Estimates, from a fitted model

# ML-estimated high-frequency dielectric constant; ML-estimated shear modulus [GPa]; ML-estimated E_g [electron volts]
Cl3 Co1 I4 K1 Sn1 is 4.0 6.4 1.97
Mg2 P2 Sr1 is 6.9 42.2 2.09
As4 B2 Ba3 is 7.2 19.3 1.40
H8 In1 Li1 N4 is 2.8 19.6 3.78
Co1 Eu1 S2 is 10 32.6 0.90
Ag1 Al1 Ba1 S3 is 5.1 23.9 3.09
S2 Se4 Sn2 Zr1 is 9 20.7 1.13
ZnN is 7.7 67 1.60